# Values estimated by a neural network for known or invented materials

With ML-r2SCAN, we obtain for tetragonal AcErSi2S7 (I4cm, #108) (temperature: 300) a mean κ_lat at room temperature with no phonon–isotope scattering (r2SCAN phonon BTE) of 0.8 W/m·K.
With ML-r2SCAN, we obtain for rhombohedral BaSr3GeO6 (R-3c, #167) (temp. 300 K) an isotopically pure lattice thermal conductivity of 4 W/m·K.
Calculations on rhombohedral KAcS2 (R-3m, #166) with ML-r2SCAN yield a mean κ_lat at room temperature with no phonon–isotope scattering (r2SCAN phonon BTE) of 3.2 W/m·K.
Calculations on orthorhombic SrHgS2 (Pnnm, #58) (temp. 300 K) with ML-r²SCAN+rVV10 yield an isotopically pure lattice thermal conductivity of 1.9 W/m·K.
With ML-r²SCAN+rVV10, we obtain for tetragonal Cd2PI (I-42d, #122) (temperature: 300) a mean κ_lat at room temperature with no phonon–isotope scattering (r2SCAN phonon BTE) of 0.7 W/m·K.
With ML-r²SCAN+rVV10, we obtain for KMgBi (P4/nmm) (temperature: 300) a mean κ_lat at room temperature with no phonon–isotope scattering (r2SCAN phonon BTE) of 3.1 W/m·K.
Calculations on Ba3Cr2O6 (I4/mmm) with ML-r2SCAN yield a mean κ_lat at room temperature with no phonon–isotope scattering (r2SCAN phonon BTE) of 5 W/m·K.
Calculations on rhombohedral Tl2CaS2 (R-3m, #166) (temperature: 300) with ML-r²SCAN+rVV10 yield a mean κ_lat at room temperature with no phonon–isotope scattering (r2SCAN phonon BTE) of 1.5 W/m·K.
With ML-r2SCAN, we obtain for triclinic Ba12Hf4PdPt7O36 (P1, #1) (temp. 300 K) an isotopically pure lattice thermal conductivity of 2.5 W/m·K.
With ML-r2SCAN, we obtain for orthorhombic CaY2O4 (Cmcm, #63) (temp. 300 K) an isotopically pure lattice thermal conductivity of 6 W/m·K.
Calculations on triclinic PH15C19O (P-1, #2) (temp. 300 K) with ML-r²SCAN+rVV10 yield an isotopically pure lattice thermal conductivity of 1.9 W/m·K.
With ML-r2SCAN, we obtain for monoclinic PdHf15O32 (C2, #5) (temp. 300 K) an isotopically pure lattice thermal conductivity of 6 W/m·K.